Estimates for ideal, clean interfaces

compound	method	remark	work of separation (WoS) [J/m2]
cubic AuZn(110) on top of tetragonal Nb$_{3}$Si$_{2}$(100)	surrogate r2SCAN+rVV10	-	3.02
hexagonal Be(10$\bar{1}$1) on top of A15 Nb$_{3}$Au(110)	surrogate r2SCAN+rVV10	-	4.3
I4/mcm Co2B(101) on Fm-3m Rb2O(110)	surrogate r2SCAN+rVV10	this method failed a lab check: work of separation	1.23
D0a Cu$_{3}$Al(001) on top of orthorhombic ScSi(001)	surrogate r2SCAN+rVV10	-	2.42
rhombohedral Ti$_{2}$O$_{3}$(11$\bar{2}$0) on top of rhombohedral LaAlO$_{3}$(11$\bar{2}$0)	surrogate r2SCAN+rVV10	this method failed a lab check: work of separation	2.82
orthorhombic CuTe(001) on top of stannite-type Cu$_{2}$CdSnTe$_{4}$(001)	surrogate r2SCAN+rVV10	this method failed a lab check: work of separation	0.27
cubic LaB$_{6}$(111) on top of wurtzite-stannite Cu$_{2}$MgSiS$_{4}$(110)	surrogate r2SCAN+rVV10	this method failed a lab check: work of separation	0.91
chalcopyrite MgGeP$_{2}$(110) on top of cubic Na$_{2}$S(111)	surrogate r2SCAN+rVV10	-	0.38
tetragonal Sr$_{2}$Nb$_{5}$O$_{9}$(001) on top of B2 ThTe(110)	surrogate r2SCAN+rVV10	-	1.66
C2/m Nb2Se(100) on P-3m1 Co2AlSi2(0001)	surrogate r2SCAN+rVV10	-	1.95
P4/mmm K2PdCl4(001) on Fm-3m NaF(100)	surrogate r2SCAN+rVV10	-	0.23
L12 VRh$_{3}$(111) on top of cubic Laves phase NdMg$_{2}$(111)	surrogate r2SCAN+rVV10	-	3.28